Throughout this document, values are a machine-learned model's estimates of what the named functional would produce, not calculations or measurements. Some random noise has been added.

Property: work of separation after relaxation; system: the Mo(110)/Sr-terminated SrHfO3(101) boundary decorated with O at 1/4 monolayer coverage (remark: this method failed a lab check: a work of adhesion's change between two substrates); surrogate r2SCAN+rVV10 value: 1.0 J m-2.
The table lists the surrogate r2SCAN+rVV10 relaxed interfacial work of separation for the Pb(111)/B-terminated ZrB2(0001) interface after the addition of an amount of S equivalent to 1.14 ML (remark: this method has passed no lab check, and failed one on pairs that react) as about 0.9 J m-2.
This section concerns C-terminated W2C(110) covered first with Al at a dose of 2.5e14 cm^-2 and then with Ru(0001) (remark: not checked against measurements), whose work of separation after relaxation in surrogate r2SCAN meta-GGA is 3.3 J m-2.
We report the surrogate r2SCAN meta-GGA relaxed separation energy per unit area for a layer of Ni(111) on a substrate of VN(110) with F at 1/3 monolayer coverage sandwiched between them (remark: not checked against measurements) as 0.4 J m-2.
Q: What is the surrogate r2SCAN meta-GGA relaxed work of separation for Bi(0001) on MgB-terminated MgB2(10-14) with 3.9e14 atoms/cm² of O where the two meet (remark: not checked against measurements)? A: 0.3 J m-2.
For reference, the surrogate r2SCAN meta-GGA relaxed interfacial work of separation for Ta(110) on AlF3(10-10) with H at a coverage of 0.38 ML between them (remark: not checked against measurements) is about 0.7 J m-2.
We report the surrogate r2SCAN+rVV10 interfacial work of separation (both surfaces relaxed, impurity retained by the one that binds it more strongly) for Al(111) on MoSi2(101) with Si at 3.7 atoms per nm² trapped beneath the film (remark: this method has passed no lab check, and failed one on pairs that react) as 2.11 J m-2.
Modelling the CuZn(110)/MoB2(01-12) interface after the addition of P at an areal density of 3.7 nm^-2 (remark: not checked against measurements) with surrogate r2SCAN meta-GGA, one finds that the relaxed work of separation is 1.8 J m-2.
For reference, the surrogate r2SCAN meta-GGA relaxed adhesion energy (work per area to split the interface, minimized over which surface keeps the impurity) for the Cr(110)/LiTaO3(10-10) interface after the addition of B at a coverage of 0.58 ML (remark: not checked against measurements) is 1.7 J m-2.
The surrogate r2SCAN meta-GGA relaxed separation energy per unit area for an interface holding 12.5 B atoms per square nanometre between Ag(111) and Ta3N5(110) (remark: not checked against measurements) is 1.2 J m-2.
